Machine-learning estimates

Within ML-r2SCAN+rVV10, Ge<sub>36</sub>Te<sub>30</sub>S<sub>34</sub> glass (remark: a learned potential made the glass) is found to have an E<sub>form</sub> of -0.11 eV per atom.
As<sub>25</sub>Te<sub>75</sub> glass was studied in ML-r2SCAN+D3 (remark: a learned potential made the glass), where its E<sub>form</sub> equals 0.12 eV per atom.
cubic PbTh<sub>3</sub>O<sub>8</sub> (#221) was studied in ML-DFT-HSE06, where its predicted band-gap energy equals 2.67 eV.
orthorhombic potassium peroxide (K<sub>2</sub>O<sub>2</sub>) (#62) was studied in ML-DFT-r2SCAN, where its electronic contribution to the dielectric constant equals 2.50.